# Machine-learning estimates for real and hypothetical materials

ML-DFT (r2SCAN) run on amorphous Ti83Si11B6 (remark: a learned potential made the glass) finished: ρ = 4.48 g/cm^3
ML-DFT (r2SCAN) run on trigonal CsK2AmV2O8 in P-3m1 finished: electron band mass = 15.4 m_0
ML-DFT (r2SCAN) run on monoclinic SrSc8SnSb4Te5 in P2/m finished: estimated energy gap = 0.00 eV
ML-r2SCAN+rVV10 run on Pd(001) in contact with BAs(110) (remark: this method failed a lab check) finished: ideal work of separation = 2.88 J m-2
ML-DFT (r2SCAN) run on Y10Sc8In12Rh5 in Fmm2 finished: plasma energy = 1.74 eV
ML-DFT (r2SCAN) run on rhombohedral Mg8Sn11Te16Pd5Pt2 in R-3m finished: estimated energy gap = 0.00 eV
ML-r2SCAN+rVV10 run on orthorhombic LiTcSn4 in Pnma finished: incompressibility = 63 GPa
ML-r2SCAN+rVV10 run on glassy Zn0.79Ga0.12In0.05Si0.04Ox (remark: a learned potential made the glass) finished: ρ = 5.41 g/cm^3
ML-HSE06 + SOC run on junction between GaSb and In0.125Al0.875As, strained to GaAs (110) (remark: this method failed a lab check) finished: Ec(second layer) - Ec(first layer) = 0.13 eV
ML-r2SCANh run on Ca15TeSe14 in Immm finished: estimated energy gap = 2.85 eV
ML-DFT (r2SCAN) run on Y2NbGe2 in P4/mbm finished: modulus of elasticity in shear = 68 GPa
ML-DFT (r2SCAN) run on amorphous ZrO2 covered by largely disordered La (remark: a learned potential made the glass; this method failed a lab check) finished: effective work function = 3.56 eV
ML-DFT (r2SCAN) run on trigonal Na2RaCoV2O8 in P-3 finished: estimated energy gap = 1.43 eV
ML-r2SCAN, quasi-harmonic to first order run on orthorhombic Li6Mg2Ga3NiPt3 in Cmcm finished: average linear CTE at 300 K (r2SCAN) = 19.3 ×10⁻⁶ K⁻¹
ML-DFT (r2SCAN) run on Chevrel phase CaMo6S8, (01-12)-oriented surface finished: OH adsorption energy (r2SCAN) = -0.44 eV
ML-r2SCAN with HSE06 band edges run on tetragonal Ag2InBS4 in I-4, antisite sulfur on the indium sublattice, at the defect's most favorable μ limit (remark: further charges may be stable) finished: defect formation energy with EF halfway between the VBM and CBM = 1.75 eV